Surrogate-model predictions

Crystal, Method, Remark, Result
cubic Cu(100) grown on hexagonal Co(0001), surrogate r2SCAN+rVV10, -, interface separation energy 3.54 J/m2
tetragonal Pt3Ge(112) grown on orthorhombic BaSiN2(010), surrogate r2SCAN+rVV10, this method failed a lab check: work of separation, interface separation energy 1.48 J/m2
hexagonal Ru(10-10) grown on cubic LaMg(100), surrogate r2SCAN+rVV10, -, interface separation energy 3.68 J/m2
Cmcm YSi(010) on Pnma PtSi(011), surrogate r2SCAN+rVV10, -, interface separation energy 2.33 J/m2
Fm-3m YP(100) on Cmc21 Rb2Se3(010), surrogate r2SCAN+rVV10, this method failed a lab check: work of separation, interface separation energy 0.47 J/m2
orthorhombic BaZnOS(010) grown on orthorhombic YCuS2(100), surrogate r2SCAN+rVV10, -, interface separation energy 1.38 J/m2
Im-3m V(110) on Imma NiFe2O4(100) [spinel (110)], surrogate r2SCAN+rVV10, this method failed a lab check: work of separation, interface separation energy 3.56 J/m2
monoclinic La2Si2O7(011) grown on orthorhombic BaAu2P4(001), surrogate r2SCAN+rVV10, -, interface separation energy 0.51 J/m2
hexagonal WC(10-10) grown on orthorhombic V6Si5(010), surrogate r2SCAN+rVV10, -, interface separation energy 4.28 J/m2
Pm-3m HfIr3(100) on Ibam Ti6Ge5(010), surrogate r2SCAN+rVV10, -, interface separation energy 4.9 J/m2
tetragonal Ta2Ni(110) grown on cubic ZnGa2O4(100), surrogate r2SCAN+rVV10, this method failed a lab check: work of separation, interface separation energy 4.1 J/m2
Ca(111)/SrO(001), surrogate r2SCAN+rVV10, this method failed a lab check: a work of adhesion's change between two substrates, work of interfacial separation per unit area 0.78 J/m2
Ibam Na3AgO2(011) on I41/a CaMoO4(101), surrogate r2SCAN+rVV10, -, interface separation energy 0.91 J/m2
orthorhombic ZrGe(110) grown on cubic ZrRu(110), surrogate r2SCAN+rVV10, -, interface separation energy 3.14 J/m2
tetragonal TaRu(110) grown on orthorhombic BaPd(010), surrogate r2SCAN+rVV10, -, interface separation energy 2.15 J/m2
cubic TbTe(100) grown on cubic NaI(100), surrogate r2SCAN+rVV10, this method failed a lab check: work of separation, interface separation energy 0.6 J/m2
P63/mmc Pm(0001) on I4/mmm MoSi2(001), surrogate r2SCAN+rVV10, -, interface separation energy 3.47 J/m2
Pnma MoO3(100) on Pnma ThS2(100), surrogate r2SCAN+rVV10, -, interface separation energy 0.77 J/m2
cubic K2Se(111) grown on rhombohedral InSe(0001), surrogate r2SCAN+rVV10, -, interface separation energy 0.2 J/m2
tetragonal Co2B(101) grown on cubic TmIn3(111), surrogate r2SCAN+rVV10, -, interface separation energy 2.95 J/m2
cubic Fe4N(100) grown on rhombohedral Bi2Te3(0001), surrogate r2SCAN+rVV10, this method failed a lab check: work of separation, interface separation energy 2.07 J/m2
hexagonal WC(10-10) grown on cubic TbTe(100), surrogate r2SCAN+rVV10, -, interface separation energy 2.04 J/m2
rhombohedral MgPSe3(0001) grown on tetragonal Ca4As2O(001), surrogate r2SCAN+rVV10, -, interface separation energy 0.39 J/m2
trigonal PtSe2(0001) grown on rhombohedral Sb(0001), surrogate r2SCAN+rVV10, -, interface separation energy 0.36 J/m2
tetragonal Ti2N(110) grown on hexagonal MoP(10-11), surrogate r2SCAN+rVV10, -, interface separation energy 4.44 J/m2
cubic MgAl2O4(110) grown on trigonal Si3N4(10-10), surrogate r2SCAN+rVV10, -, interface separation energy 3.31 J/m2
cubic BaF2(110) grown on orthorhombic NaMgF3(001), surrogate r2SCAN+rVV10, -, interface separation energy 0.51 J/m2
cubic Bi2Ir2O7(100) grown on cubic Pb(100), surrogate r2SCAN+rVV10, -, interface separation energy 1.24 J/m2
P63/m Ti3Se4(10-10) on P-62m Pd2Si(11-21), surrogate r2SCAN+rVV10, -, interface separation energy 1.61 J/m2
orthorhombic MgGeN2(010) grown on orthorhombic CaNb2O6(100), surrogate r2SCAN+rVV10, -, interface separation energy 1.55 J/m2
RuAl(110) on Li2O(110) (antifluorite structure), surrogate r2SCAN+rVV10, this method failed a lab check: a work of adhesion's change between two substrates, work of interfacial separation per unit area 1.41 J/m2
Fm-3m TaN(100) on R-3m CsICl2(01-12), surrogate r2SCAN+rVV10, this method failed a lab check: work of separation, interface separation energy 1.4 J/m2